Surrogate-model predictions

| crystal | space group | case | method | remark | result |
|---|---|---|---|---|---|
| bixbyite In2O3 | Ia-3 | Fe on In's site next to Ge on In's site | ML-HSE | shallow levels aren't counted | (+/0) donor level above the valence band 2.1 eV |
| BN | F-43m, no. 216 | C-Sr pair (C_N–Sr_B) | ML-predicted HSE | shallow levels aren't counted | (2+/+) double donor level above the valence band 0.62 eV |
| ordered Hf0.5Zr0.5O2 | Pc, no. 7 | Li-W pair (Li_Hf–W_Hf), an ordered alloy | surrogate HSE | shallow levels aren't counted | (5-/6-) transition level above the valence band 5.4 eV |
| quartz (SiO2) | P3221, no. 154 | C-K pair (C_Si–K_Si) | ML-estimated HSE | shallow levels aren't counted | (2+/+) double donor level above the valence band 0.32 eV |
| monoclinic HfO2 | P21/c, no. 14 | Ni-Cu pair (Ni_Hf–Cu_i) | surrogate HSE | shallow levels aren't counted | (+/0) donor level above the valence band 1.35 eV |
| 4H-SiC | P63mc, no. 186 | Cl-Cl pair (Cl_C–Cl_Si) | ML-HSE | shallow levels aren't counted | (3+/2+) triple donor level above the valence band 0.82 eV |
| α-Al2O3 | R-3c | Y on Al's site next to interstitial vanadium (V, which isn't a vacancy) | ML-estimated HSE | shallow levels aren't counted | (0/-) acceptor level above the valence band 7.14 eV |
| zinc-blende GaAs | F-43m | interstitial Cl next to interstitial N | surrogate HSE | shallow levels aren't counted | (0/2-) transition level above the valence band 1.26 eV |
| Si | - | B-Ga pair (B_Si–Ga_Si) | surrogate HSE | shallow levels aren't counted | (0/-) acceptor level above the valence band 0.21 eV |
| InP | - | Mg-Na pair (Mg_In–Na_In) | surrogate HSE | shallow levels aren't counted | (-/2-) double acceptor level above the valence band 0.49 eV |
| β-Si3N4 | P63/m, no. 176 | Ga-Zr pair (Ga_Si–Zr_Si) | estimated HSE | shallow levels aren't counted | (2-/3-) triple acceptor level above the valence band 5.51 eV |
| antiferrodistortive SrTiO3 | - | Al-Mn pair (Al_Ti–Mn_Sr) | ML-predicted HSE | shallow levels aren't counted | (2-/3-) triple acceptor level above the valence band 3.37 eV |
| AlN | - | Be-N pair (Be_Al–N_i) | surrogate HSE | shallow levels aren't counted | (0/-) acceptor level above the valence band 2.97 eV |
| MgO | Fm-3m | In on Mg's site next to O on Mg's site | surrogate HSE | shallow levels aren't counted | (3+/2+) triple donor level above the valence band 1.64 eV |
| monoclinic ZrO2 | P21/c, no. 14 | N-Li pair (N_O–Li_i) | ML-predicted HSE | shallow levels aren't counted | (3+/0) transition level above the valence band 1.59 eV |
| zinc-blende SiGe | F-43m | Ga on Si's site next to Mg on Ge's site, an ordered alloy | estimated HSE | shallow levels aren't counted | (-/3-) transition level above the valence band 0.95 eV |